Machine-learning estimates, not calculations

Task: estimate the ML-HSE06 result for the sulfur–aluminum complex (S_O–Al_In) in cubic In₂O₃.
Answer: binding energy (positive if they attract) (between neutral defects) 0.32 eV

Q: What does surrogate HSE06 give for the oxygen–phosphorus complex (Oᵢ–P_Al) in alpha-Al₂O₃ (R3̄c)?
A: The binding energy (positive if they attract) (P_Al(-2) + O_i(-2) → P_Al–O_i(-4)) is 0.17 eV.

Q: What does surrogate HSE06 give for the potassium–silicon complex (Kᵢ–Si_C) in 4H-SiC (P6₃mc)?
A: The binding energy (positive if they attract) (Si_C(0) + K_i(+1) → Si_C–K_i(+1)) is 0.26 eV.

Q: What does ML-HSE06 give for the sulfur–carbon complex (S_O–C_Ga) in β-Ga₂O₃?
A: The binding energy (positive if they attract) (Fermi level at the conduction band's bottom) is 1.08 eV.

Task: estimate the surrogate HSE06 result for the hydrogen–titanium complex (Hᵢ–Ti_Hf) in m-HfO₂.
Answer: binding energy (positive if they attract) (between neutral defects) 2.28 eV

Task: estimate the ML-HSE06 result for the vacancy–yttrium complex (V_As–Y_Ga) in zinc-blende GaAs (F4̄3m).
Answer: binding energy (positive if they attract) (between neutral defects) 0.95 eV

Q: What does surrogate HSE06 give for the palladium–phosphorus complex (Pd_Si–P_Si) in diamond cubic Si (Fd3̄m)?
A: The binding energy (positive if they attract) (Fermi level at the valence band's top) is 0.14 eV.

Task: estimate the surrogate HSE06 result for the lithium–antimony complex (Liᵢ–Sb_Si) in alpha-quartz SiO₂.
Answer: binding energy (positive if they attract) (Sb_Si(-1) + Li_i(-1) → Sb_Si–Li_i(-2)) 1.03 eV

Q: What does ML-predicted HSE06 give for the chlorine–carbon complex (Clᵢ–C_O) in monoclinic ZrO₂ (P2₁/c)?
A: The binding energy (positive if they attract) (C_O(-2) + Cl_i(-1) → C_O–Cl_i(-3)) is -0.01 eV.

Q: What does ML-HSE06 give for La on Hf's site next to interstitial Fe in HfZrO4 (Pc) (an ordered alloy)?
A: The binding energy (positive if they attract) (between neutral defects) is 3.33 eV.

Task: estimate the ML-predicted HSE06 result for Mg on Ga's site next to interstitial Cr in wurtzite GaN (P63mc).
Answer: binding energy (positive if they attract) (Fermi level at the conduction band's bottom) 0.49 eV